Q: What does ML-DFT-r2SCAN give for trigonal Tb2Fe2Ga (P3m1) (remark: 4f levels left out)?
A: The estimated bandgap energy is 0.0 eV.

Q: What does ML-HSE06 + spin-orbit coupling give for the GaSb/InAs0.375P0.625 heterojunction on GaSb(001) (remark: this method failed a lab check)?
A: The conduction band offset E_c(InAs0.375P0.625) − E_c(GaSb) is -0.6 eV.

Task: estimate the ML-r2SCAN+rVV10 result for hexagonal MoS2 (0001)/body-centered cubic W (110) (remark: this method failed a lab check).
Answer: work of separation per unit area 1.6 J m⁻²

Task: estimate the ML-DFT-r2SCAN result for the (010) face of triclinic C5H9N2NaO6 (P-1) (from the bulk band edges).
Answer: ionization potential (IP) 6.0 eV

Q: What does ML-DFT-r2SCAN give for hexagonal Sb4AuGaN2 (P-6m2)?
A: The enthalpy of formation is 0.1 eV per atom.

Q: What does ML-DFT-HSE06 give for trigonal HfSiN3H (P3m1)?
A: The estimated bandgap energy is 3.4 eV.

Task: estimate the ML-r2SCAN+rVV10 with HSE06 band edges result for monolayer Bi2Te3 on TiS2 (remark: this method failed a lab check).
Answer: n-type Schottky barrier 0.5 eV

Q: What does ML-r2SCAN+rVV10 give for amorphous Al60Zn27As13 oxide (remark: a learned potential made the glass)?
A: The ΔE_form is -2.6 eV per atom.

Q: What does ML-DFT-HSE06 give for a-Si0.53Ta0.43Ti0.04OxNy (N/(N+O) = 0.21) (remark: a learned potential made the glass)?
A: The estimated electronic band gap taking tail states into account is 3.5 eV.

Task: estimate the ML-DFT-r2SCAN result for Li2Y4O7 (C2/c).
Answer: mean κ_lat at 300 K with no phonon–isotope scattering (r2SCAN phonon BTE) 4 W/(m K)

Q: What does ML-r2SCAN, quasi-harmonic to first order give for cubic La8Sc3Fe8SiSn3Pd7 (Fm-3m)?
A: The mean linear thermal expansion coefficient at 300 K from r2SCAN is 12 10⁻⁶/K.

Q: What does ML-r2SCAN+rVV10 give for triclinic Cs16Ta8Cu7AgSe32 (P-1)?
A: The bulk modulus B_0 is 17 GPa.